Values estimated by a neural network for known or invented materials.

Crystal & Space group & Case & Theory & Remark & Result \\
\hline
La3ZrSb5 & P63/mcm & - & ML-r2SCAN meta-GGA & - & electron-phonon resistivity at 300 K 47 uOhm cm \\
a-(HfO2)0.907(Al2O3)0.049(La2O3)0.044 & - & - & ML-r2SCAN+rVV10 & a learned potential made the glass & mass density 8.78 g/cm³ \\
FeSiON & Pmc21 & (001) surface & ML-r2SCAN meta-GGA & - & ionization energy 4.58 eV \\
AgMg2AlS4 & I-42m & - & ML-HSE06 hybrid DFT & - & electronic contribution to the dielectric constant 4.36 \\
a-(Ta2O5)0.418(Y2O3)0.221(ZrO2)0.361 & - & - & ML-r2SCAN+rVV10 & a learned potential made the glass & mass density 6.90 g/cm³ \\
BaGe2Te2Se3 & I4_1/amd & - & ML-evGW0 & - & predicted Eg 2.05 eV \\
amorphous Al57B22Si21 oxide & - & - & ML-r2SCAN+rVV10 & a learned potential made the glass & mass density 2.65 g/cm³ \\
C19H13N5O2 & Cc & - & ML-r2SCAN+rVV10 & - & mh 9.3 m_0 \\
C6H16Cl2N2Pd & Cc & - & ML-r2SCAN+rVV10 & - & conduction-band effective mass 7.0 m_0 \\
SrMnSi4O10 & P4/ncc & - & ML-HSE06 hybrid DFT & - & formation energy from the elements -2.89 eV/atom \\
CdZr gate on Al2O3 & - & - & ML-r2SCAN meta-GGA & a learned potential made the glass; this method failed a lab check & WF_eff 3.73 eV \\
B11H8N2 & Cc & - & ML-r2SCAN+rVV10 & - & conduction-band effective mass 5.3 m_0 \\
Ta5Si3 & P6_3/mcm & (Si_Ta + Ta_Si) defect complex, charge: 0 & ML-r2SCAN meta-GGA & - & formation energy of a close antisite pair 4.00 eV \\
Y3Sb4As8W6 & Pm & - & ML-r2SCAN meta-GGA & - & Drude plasma frequency 2.06 eV \\
PtS2 monolayer supported on Ru(0001) & - & - & ML-r2SCAN+rVV10 with HSE06 band edges & this method failed a lab check & φBn 1.26 eV \\
YB12 contact to Ge(001) & - & - & ML-r2SCAN meta-GGA & - & interface energy per unit area 1.55 J/m² \\
Mo2N on AlP(001) & - & - & ML-r2SCAN with HSE06 band edges & this method failed a lab check & φBn 0.78 eV \\
AlIrO4(20-1) slab & C2/m & from the bulk band edges & ML-r2SCAN+U & - & ionization energy 7.27 eV \\
a-(B2O3)0.439(BaO)0.288(SiO2)0.273 & - & - & ML-r2SCAN with HSE06's shift & a learned potential made the glass; this method failed a lab check & predicted optical band gap (Tauc) 6.75 eV \\
NiSbSe2Br & Pnma & - & ML-HSE06 hybrid DFT & - & electronic contribution to the dielectric constant 10.5 \\
YAsS & Cmme & - & ML-G0W0 with spin-orbit coupling & - & predicted Eg 0.53 eV \\
GaN & P63/mmc & Si on N's site & ML-r2SCAN+rVV10 with HSE06 band edges & further charges may be stable & (1-/0) CTL above the VBM 1.74 eV \\
PtSn gate on HfO2, interfacial oxygen 2 nm⁻² & - & - & ML-r2SCAN meta-GGA & a learned potential made the glass; this method failed a lab check & WF_eff 4.92 eV \\
Pd2AsC & P-6m2 & - & ML-r2SCAN meta-GGA & - & Drude plasma frequency 5.77 eV \\
Zr4CN3H3 & P-6m2 & - & ML-r2SCAN meta-GGA & - & formation energy from the elements -1.20 eV/atom \\
Ti3NiMoC3 & R-3m & - & ML-r2SCAN meta-GGA & - & shear elastic modulus 123 GPa \\
PtTe2 monolayer supported on 1T-TaSe2 & - & - & ML-r2SCAN+rVV10 & - & unrelaxed separation energy per unit area 0.31 J/m² \\
AlHfVO6 & Pna21 & - & ML-HSE06 hybrid DFT & - & predicted Eg 3.40 eV \\
K2BeSnTe4 & Cc & - & ML-r2SCAN+rVV10 & - & formation energy from the elements -0.71 eV/atom \\
Ba2CuO3 & Immm & - & ML-PBEsol+U & without LO-TO splitting & highest optical phonon frequency at Γ 453 cm⁻¹ \\
CrB(010) slab & Cmcm & - & ML-r2SCAN meta-GGA & - & oxygen adsorption energy calculated with the r²SCAN functional -1.26 eV \\
CoTaO4 & P2/c & Ta on Co's site & ML-HSE06 hybrid DFT & further charges may be stable & (0/1+) CTL above the VBM 3.10 eV \\